Estimates, from a fitted model

# ML-estimated E_g [eV]; ML-estimated thermal conductivity [W/(cm K)]
Rb$_{2}$SiHgTe$_{4}$ | 1.40, 0.00472
In0.68AsGa0.32 | 0.60, 0.083
Bi$_{1.32}$Sb$_{0.68}$YO$_{4}$Br | 2.13, 0.0146
Sr2B6O11 | 6.98, 0.0434
Ba$_{2}$AlGaSe$_{5}$ [Cmc2$_{1}$] | 2.61, 0.0070
Na$_{2}$HBrO [P2$_{1}$/m] | 5.17, 0.0194
CuAl0.1Ga0.9Te2 | 1.35, 0.0462
Te0.9S0.1 [P3221] | 0.58, 0.0141
NdVSe$_{2}$O$_{8}$ [Aem2] | 2.65, 0.0155
Sr$_{2}$Pd$_{3}$O$_{8}$ | 1.29, 0.054
AgSbAs$_{2}$ | 0.60, 0.0136
Tl5Nb2S3.84Se0.16Br9 | 1.77, 0.00357
K2.4Rb0.6CeCl6 | 3.59, 0.0086
cesium tetrabromopalladate(II) (Cs$_{2}$PdBr$_{4}$) | 1.95, 0.0079
Sr$_{2}$BeSb$_{2}$ [I4/mmm] | 0.96, 0.0177
RbPb$_{0.1}$Sn$_{0.9}$Br$_{3}$ | 1.90, 0.00385
Nb$_{6}$VSb$_{3}$S$_{25}$ | 1.28, 0.0124
CsGa3S5 | 3.68, 0.0137
Zn$_{3}$Sb$_{3}$As | 0.62, 0.0182
K$_{2}$SrP$_{2}$S$_{6}$ | 3.86, 0.0102
Ca$_{4}$Ge$_{2}$H$_{2}$O$_{9}$ | 5.42, 0.0335
Cs$_{4}$Au$_{6}$Se$_{5}$ | 2.33, 0.0060
CsLaS$_{3}$ | 2.72, 0.0100
Rb2CaSi8Pt2C8 | 1.65, 0.086
Cu$_{0.2}$Ag$_{0.8}$GaSe$_{2}$ | 1.74, 0.0093
Mg2As0.3P1.7O7 | 7.25, 0.0354
SbMnBrO$_{2}$ | 2.77, 0.0154
PrN$_{2}$ | 0.90, 0.089
NaLiIn2GeS6 | 3.36, 0.0167
Mn0.9Mg0.1Te2O5 | 2.94, 0.0180
Eu$_{3}$AsS$_{3.4}$Se$_{0.6}$Br | 1.82, 0.0095
K$_{2}$Ba$_{2}$Cu$_{4}$Sn$_{2}$S$_{9}$ | 2.12, 0.0076